Estimates, from a fitted model

Columns: ML-estimated band-gap energy [electron volts]; ML-estimated formation enthalpy [eV/atom]
H3C8Se3: 2.35 0.26
erbium orthoaluminate: 7.85 -3.77
LaMg2InTe5: 1.28 -1.06
Gd1.4Y0.6Se3: 1.41 -2.10
K5Si0.96Ge0.04Sb3: 1.12 -0.50
barium erbium niobate: 3.79 -3.44
P-3m1 SrCaZnN2: 1.92 -0.75
Rb6Li3SbSe3S3: 2.33 -1.23
EuCoO3: 1.28 -2.42
P63mc Be0.94Zn0.06O: 9.26 -3.06
RbKCr3O10: 2.11 -1.82
Sm2S0.15O2.85: 4.60 -3.79
P2Te3: 1.03 0.04
K2Ba0.94Sr0.06P2S6: 4.04 -1.26
Pnma Mg0.9Sr0.1Al2S4: 4.24 -1.49
ordered Ga0.25Al0.75P: 2.45 -0.72
Cs1.96Rb0.04AgBiBr6: 2.14 -1.26
Eu2TiSc2S6O: 0.89 -2.34
Ca2AlTa0.99Nb0.01O6: 4.89 -3.44
Sr3MgSb2O9: 4.34 -2.66
zinc nitride fluoride: 3.28 -1.15
Sm2FeNiO6: 1.52 -2.71
CdInClO2: 3.18 -1.61
Ca2YInTe5: 1.39 -1.37
K9ErSe6: 2.45 -1.47
RbTeAu2S6: 1.84 -0.27
O4H19Cs19Zn7N4Se19: 2.66 -0.90
LaLiSe0.4Te1.6: 1.72 -1.63
Cd0.96Co0.04O: 2.46 -1.32
NbAu3Se4: 1.55 -0.34
In4Sb3S10: 1.72 -0.52
Mo0.9W0.1S2: 1.94 -0.98